Rough figures, taken from calculations and perturbed at random.

For the highest TS energy among impurity hops for the Cl–vacancy pair moving on the O sublattice in cubic Al5Y3O12 (No. 230, garnet, triply positive), the approximate HSE06 value is about 1.64 eV.
Property: highest TS energy among impurity hops; system: Cl migration by the vacancy mechanism in ZnS (F-43m, zinc-blende, on S's site, paired with a vacancy of S, charge +3) (remark: The guest and the vacancy have formal charges of one sign, so they may repel, and be kept together only by the definition); approximate r2SCAN value: 1.05 eV.
For the highest TS energy among impurity hops of the S–vacancy pair moving on the N sublattice in hexagonal Si3N4 (No. 176, β-phase, doubly positive), approximate r2SCAN yields 5.13 eV.
System: the Al–vacancy pair moving on the Zr sublattice in cubic ZrN (No. 225, rock-salt) (remark: The lowest form has the vacancy as far from the guest as the definition allows, so they may repel, and be kept together only by the definition); functional: approximate r2SCAN; highest TS energy among impurity hops: 2.30 eV.
The predicted highest TS energy among impurity hops for Sn migration by the vacancy mechanism in TiO2 (I41/amd, anatase, on Ti's site, paired with a vacancy of Ti, charge -4) (remark: The r2SCAN search in 96 sites also met a path whose top is at only about 2.1 eV), using approximate r2SCAN, is about 2.15 eV.
The approximate r2SCAN result for the highest TS energy among impurity hops of the Al–vacancy pair moving on the Ni sublattice in cubic NiSi2 (No. 225, fluorite-type) (remark: In r2SCAN the search met a form with two or more host atoms on other elements' sites, 3.2 eV under the path's top) is 3.89 eV.
Applied to the O–vacancy pair moving on the C sublattice in cubic SiC (No. 216, 3C, doubly positive), approximate r2SCAN gives the highest TS energy among impurity hops as about 2.9 eV.
At the approximate HSE06 level, the highest TS energy among impurity hops for F migration by the vacancy mechanism in GeO2 (P3121, α-quartz, on O's site, paired with a vacancy of O, charge +3) (remark: The guest and the vacancy have formal charges of one sign, so they may repel, and be kept together only by the definition; In r2SCAN a form with the empty site further from the guest, or the host further rearranged, lies up to 0.2 eV below the lowest compact form) is about 1.5 eV.
For the Be–vacancy pair moving on the Al sublattice in rhombohedral Al2O3 (No. 167, corundum, net charge -4) (remark: The guest and the vacancy have formal charges of one sign, so they may repel, and be kept together only by the definition), the highest TS energy among impurity hops at the approximate r2SCAN level of theory is 1.2 eV.
The entry for the Ti–vacancy pair moving on the Sn sublattice in tetragonal SnO2 (No. 136, rutile, net charge -4) records the approximate r2SCAN highest TS energy among impurity hops as about 2.1 eV.
